* PdMg2Se4 (C2/m): ML-r2SCAN (remark: without LO-TO splitting) ω$_{max}$(Γ) 281 cm^-1
* orthorhombic TlP$_{4}$N$_{7}$ (Pmn2$_{1}$): ML-HSE06 estimated band gap E$_{g}$ 4.6 eV
* amorphous Co$_{68}$Sc$_{32}$ alloy (density 2.911 g/cm³): ML-r2SCAN+rVV10 (remark: a learned potential made the glass) formation energy 0.1 eV/atom
* (10$\bar{1}$4) rhombohedral Pd$_{3}$Ti$_{7}$Sc$_{3}$Zr$_{6}$N$_{11}$ surface (R3m): an ML model of the study of adsorption in HSE06 (starting from r2SCAN's structures) CO adsorption energy (HSE06) -2.6 eV
* (10$\bar{1}$2) trigonal ZnMn$_{2}$CaO surface (P$\bar{3}$m1): ML-r2SCAN work function Φ 3.2 eV
* amorphous 40.8SiO$_{2}$·31.8WO$_{3}$·15.3Ga$_{2}$O$_{3}$·12.1In$_{2}$O$_{3}$: ML-r2SCAN+rVV10 (remark: a learned potential made the glass) formation energy -2.3 eV/atom
* orthorhombic Sr$_{2}$YSi$_{3}$Ir$_{3}$ (Cmce): ML-r2SCAN ω$_{p}$ 3.1 eV
* (021) monoclinic TlNb$_{4}$Na$_{3}$Se$_{18}$S$_{6}$ surface (Cc): ML-r2SCAN+rVV10 surface energy 0.3 J/m2
* In$_{x}$Ga$_{1-x}$As (x = 0.4375)/Al$_{x}$Ga$_{1-x}$As (x = 0.375) heterostructure, (001) orientation, at the in-plane lattice constant of GaAs: ML-HSE06 + spin-orbit coupling (remark: this method failed a lab check) valence band lineup (In$_{0.4375}$Ga$_{0.5625}$As measured from Al$_{0.375}$Ga$_{0.625}$As) 0.4 eV
* Mg2Ge (Fm-3m), Ge and Mg on each other's sites, charge: 0: ML-r2SCAN energy cost of swapping two nearby atoms 4.5 eV
* cubic Sr$_{2}$YNbO$_{6}$ (strontium yttrium niobate) (Fm$\bar{3}$m), (311) slab: ML-r2SCAN surface energy 1.2 J/m2
* amorphous Hf74Ni16Sr10 oxide: ML-r2SCAN with HSE06's shift (remark: a learned potential made the glass; this method failed a lab check) estimated Tauc-plot optical bandgap 4.9 eV
* orthorhombic Ag$_{2}$TiO$_{3}$ (silver metatitanate) (Pmmn): ML-r2SCAN+U clamped-ion dielectric permittivity ε(∞) 5.9
* Pd(111)/Ga-terminated Ti$_{2}$GaC(0001) (211 MAX type): ML-r2SCAN+rVV10 (remark: this method failed a lab check) work of interfacial separation per unit area 4.2 J/m2
* orthorhombic PrK$_{2}$Br$_{5}$ (Pnma), 300 K: ML-r2SCAN+rVV10 κ$_{L}$ (isotopically pure) 0.5 W/mK
* In$_{x}$Ga$_{1-x}$P (x = 0.1875)/AlAs heterostructure, (001) orientation, at the in-plane lattice constant of AlAs$_{0.8125}$P$_{0.1875}$: ML-HSE06 + spin-orbit coupling (remark: this method failed a lab check) valence band lineup (In$_{0.1875}$Ga$_{0.8125}$P measured from AlAs) 0.2 eV